1. rhombohedral Sb2TeSe2(0001) grown on tetragonal SnO2(100), coincidence cell 2: ML-r2SCAN+rVV10 (remark: this method failed a lab check) work of separation 0.31 J/m²
2. trigonal TiSe2(0001) grown on monoclinic AlGa3N4(010) [wurtzite (11-20)]: ML-r2SCAN+rVV10 (remark: this method failed a lab check) work of separation 0.41 J/m²
3. cubic PtIn2(111) grown on hexagonal MoP(10-10): ML-r2SCAN+rVV10 (remark: this method failed a lab check) work of separation 1.59 J/m²
4. cubic CeO2(111) grown on cubic Yb(111): ML-r2SCAN+rVV10 (remark: this method failed a lab check) work of separation 2.90 J/m²
5. tetragonal HfH2(112) grown on monoclinic SrGa4O7(100): ML-r2SCAN+rVV10 (remark: this method failed a lab check) work of separation 2.79 J/m²
6. cubic TiN(100) grown on rhombohedral Ba2BiSbO6(01-12): ML-r2SCAN+rVV10 (remark: this method failed a lab check) work of separation 0.94 J/m²
7. cubic ScAl3(100) grown on hexagonal Ba4Ta2O9(0001): ML-r2SCAN+rVV10 (remark: this method failed a lab check) work of separation 0.35 J/m²
8. tetragonal AlInAs2(112) [zincblende (110)] grown on cubic Ge(100), coincidence cell 4: ML-r2SCAN+rVV10 (remark: this method failed a lab check) work of separation 1.31 J/m²
9. tetragonal KAgO(101) grown on hexagonal WC(10-11): ML-r2SCAN+rVV10 (remark: this method failed a lab check) work of separation 2.31 J/m²
10. hexagonal Mo2GaC(10-12) grown on tetragonal AlGaAs2(100) [zincblende (110)]: ML-r2SCAN+rVV10 (remark: this method failed a lab check) work of separation 2.07 J/m²
11. hexagonal YSi2(10-10) grown on orthorhombic MgTi2O5(110): ML-r2SCAN+rVV10 (remark: this method failed a lab check) work of separation 0.78 J/m²
12. Fm-3m Ar(110) on P42/mnm TiO2(100): ML-r2SCAN+rVV10 (remark: this method failed a lab check) work of separation 0.12 J/m²
13. orthorhombic BiCuS2(001) grown on cubic AuZn(100), coincidence cell 4: ML-r2SCAN+rVV10 (remark: this method failed a lab check) work of separation 1.22 J/m²
14. cubic ZnTe(100) grown on cubic Au(111), coincidence cell 2: ML-r2SCAN+rVV10 (remark: this method failed a lab check) work of separation 1.28 J/m²
15. Fd-3m C(111) on P63/mmc WS2(0001): ML-r2SCAN+rVV10 (remark: this method failed a lab check) work of separation 0.63 J/m²
16. orthorhombic Sc2Te3(001) grown on cubic SiGe(110): ML-r2SCAN+rVV10 (remark: this method failed a lab check) work of separation 1.13 J/m²
17. rhombohedral Sb2Te3(0001) grown on tetragonal W5Si3(110): ML-r2SCAN+rVV10 (remark: this method failed a lab check) work of separation 1.69 J/m²
18. tetragonal ZrO2(101) grown on orthorhombic ScAlN2(110) [wurtzite (10-10)], coincidence cell 2: ML-r2SCAN+rVV10 (remark: this method failed a lab check) work of separation 2.16 J/m²
19. orthorhombic ZnCl2(010) grown on tetragonal AlInP2(001) [zincblende (100)]: ML-r2SCAN+rVV10 (remark: this method failed a lab check) work of separation 0.78 J/m²
20. P-62m Pd2Si(10-10) on P42/mnm SnO2(100): ML-r2SCAN+rVV10 (remark: this method failed a lab check) work of separation 1.86 J/m²
21. tetragonal ZrSiO4(110) grown on cubic ZnTe(100): ML-r2SCAN+rVV10 (remark: this method failed a lab check) work of separation 0.36 J/m²
22. cubic Pd(100) grown on hexagonal MoTe2(0001): ML-r2SCAN+rVV10 (remark: this method failed a lab check) work of separation 1.68 J/m²
23. cubic Ag(111) grown on tetragonal BaSrTi2O6(110) [perovskite (100)]: ML-r2SCAN+rVV10 (remark: this method failed a lab check) work of separation 0.92 J/m²
24. P4/mmm TiAlN2(001) [rock salt (100)] on Pnma Sr3SiO(010): ML-r2SCAN+rVV10 (remark: this method failed a lab check) work of separation 1.26 J/m²